Estimates, from a fitted model

Columns: ML-estimated resistivity ρ [μΩ cm]; ML-estimated formation enthalpy [eV per atom]
cubic Ca₃Rh₄Ge₄ (I4̄3m) 210 -0.79
HfNiBi 80 -0.41
cubic AlCr₂Cd (Fm3̄m) 63 0.00
cubic LaBiRh (F4̄3m) 140 -0.87
Pb₀.₈Sn₀.₂ 42 -0.03
GdAl1.3Si0.7 73 -0.68
Y₃Si₂Al₃Ni 65 -0.79
V₂Cu 37 0.04
Mn5Co 80 -0.08
orthorhombic V₃Ti₄ (Immm) 80 -0.01
Ni2Si2Ga 17 -0.41
BaCoGe₃ 47 -0.44
Bi2Pd3 (P63/mmc) 48 -0.32
hexagonal SmFe₃Ni₂ (P6/mmm) 49 -0.17
Yb₂TaNb₈ 60 -0.01
DyMn2B2C 170 -0.50